# Machine-learning estimates for materials that may not exist (not calculations)

Cs2Mo2O7 (space group C2/m) was studied in ML-r²SCAN + SOC, where its band gap E_g including spin-orbit coupling (r2SCAN) equals 4.3 eV.

Within ML-DFT (r2SCAN), Sr7Ni3 (space group P63mc) is found to have a C13 of 14 GPa.

VO(SeO4) (space group P4/n, #85) was studied in ML-hybrid DFT (HSE06), where its sub-bandgap reflectance equals 0.10.

MgNbPt2 (space group P4/mmm, #123) was studied in ML-DFT (r2SCAN), where its longitudinal acoustic velocity equals 4.8 km s⁻¹.